Estimates, from a fitted model

For each compound: ML-estimated modulus of rigidity [GPa]; ML-estimated formation energy [eV/atom]; ML-estimated coefficient of linear thermal expansion [10⁻⁶ K⁻¹]; ML-estimated mean atomic volume [Å³/atom]
Fe0.3Hf0.7C0.967, 149 -0.70 7.9 11.31
Cmcm GaSiMo, 119 -0.35 9.5 14.40
LuAu5, 37.4 -0.41 14.0 18.35
ZrMn1.85Lu0.15, 70 -0.22 11.8 15.95
Ir2N2O, 115 -0.03 5.1 10.49
BHg3, 12.5 0.19 24.6 19.10
BaLa2Lu2Ga2O10, 65 -3.32 9.7 14.18
Ge2Y, 32.5 -0.66 14.4 20.6
Ti5Cu3, 54 -0.08 11.6 15.17
Cs4Ge3Br10, 7.0 -1.34 31.6 37.0
PNbCr2O8, 79 -2.56 5.9 11.35
Sm2CaAl2O7, 109 -3.65 9.3 11.19
Cu2In0.01Ge0.99Se3, 23.6 -0.29 9.3 21.7
Pa-3 TiV2O7, 36.5 -2.60 -0.2 15.29
Ce3Sn2, 27.0 -0.78 14.4 31.4
Hf2CrC, 82 -0.54 6.8 15.11
V2BS, 127 -0.89 9.1 11.49
Al0.8Fe0.316Co6.004W0.88, 105 -0.12 10.6 11.49
SiB2, 136 -0.11 5.3 10.43
PNbFe2O8, 51 -2.30 5.6 12.31
K2Ga5Fe3SbPt2, 30.2 -0.38 17.7 19.57
ScTl2, 23.9 -0.33 20.6 23.5
Ti3Si0.4Ge0.6C2, 133 -0.90 9.2 12.15
Pnma Ni2SnO4, 76 -1.56 9.4 10.69
AlCW, 124 -0.21 6.7 11.97
P-3m1 Mg2.4Cd0.6Bi2, 14.2 -0.27 19.1 28.2
YB, 57 -0.55 8.7 17.42
Fm-3m InPtRh, 62 -0.44 11.6 15.95
BeRhCo, 87 -0.27 11.7 10.85
Ni0.11Cu0.89, 54 -0.01 15.6 11.68
NaZnC3O9, 17.9 -1.45 21.5 12.59
Rb2Cr6PtS12, 33.3 -0.95 13.8 19.66